Estimates from a network trained on simulations for materials that may not exist.

When hexagonal ScB2(0001)/monoclinic PaCl5(110) is calculated with ML-r2SCAN+rVV10 with HSE06 band edges (remark: this method failed a lab check), the n-type barrier height is 0.43 eV.
We ran ML-r2SCAN+rVV10 with HSE06 band edges on Fm-3m Cu(111) on P42/mnm MgSb2O6(100) (remark: this method failed a lab check) and found that its n-type barrier height is 0.16 eV.
We ran ML-r2SCAN+rVV10 with HSE06 band edges on P63/mmc Ru(10-11) on I41/a NbO2(100) (remark: this method failed a lab check) and found that its n-type barrier height is 0.57 eV.
When P42/n Nb3Si(110) on R-3 CaSnO3(0001) is calculated with ML-r2SCAN+rVV10 with HSE06 band edges (remark: this method failed a lab check), the n-type barrier height is -0.09 eV.